Rough figures, taken from calculations and perturbed at random.

With exchange and correlation described by approximate r2SCAN meta-GGA, the (0/-) level relative to the valence band maximum for a Hf–vacancy defect pair (HfAl–VN) in aluminum nitride is 3.1 eV.
Applied to Ti on Si's site next to interstitial N in 4H-SiC (P63mc) (remark: Ti_Si–N_i can rearrange into a lower defect), approximate HSE06 hybrid DFT gives the (0/-) level relative to the valence band maximum as 1.3 eV.
Within the approximate HSE06 hybrid DFT approximation, the (+/-) level relative to the valence band maximum for a Ge–Y defect pair (GeAl–YAl) in corundum (alumina) takes the value about 5.5 eV.
In the case of a Ge–O defect pair (Ge_Ga–O_i) in monoclinic gallium oxide, the (+/-) level relative to the valence band maximum from approximate HSE06 hybrid DFT is about 2.79 eV.
Question: For a La–Mg defect pair (LaHf–MgHf) in HZO (Pc, ordered alloy phase), what is the (0/-) level relative to the valence band maximum in approximate PBE0? Answer: about 1.4 eV.
We report the approximate HSE06 hybrid DFT (-/2-) level relative to the valence band maximum for a vacancy–H defect pair (V_As–H_i) in aluminum arsenide as 2.09 eV.
The approximate HSE06 hybrid DFT functional places the (2+/0) level relative to the valence band maximum for an O–O defect pair (O_i–O_i) in HZO (Pc, ordered alloy phase) at 0.92 eV.
Approximate HSE06 hybrid DFT (0/-) level relative to the valence band maximum for a vacancy–H defect pair (V_Mo–H_i) in molybdenite (molybdenum disulfide) (P6_3/mmc): 0.87 eV.
The approximate r2SCAN meta-GGA data give the (+/0) level relative to the valence band maximum for a B–Mg defect pair (BC–MgC) in diamond (carbon) as 0.89 eV.
Using approximate r2SCAN meta-GGA, we find that the (0/-) level relative to the valence band maximum for C on B's site next to a vacancy of B in h-BN (P63/mmc) is about 2.0 eV.
The predicted (3+/2+) level relative to the valence band maximum for a C–Mg defect pair (CAl–MgAl) in alpha-alumina, using approximate HSE06 hybrid DFT, is -0.13 eV.
Based on approximate HSE06 hybrid DFT, the (-/3-) level relative to the valence band maximum for a H–O defect pair (H_i–O_i) in HZO (Pc, ordered alloy phase) is estimated at about 4.08 eV.
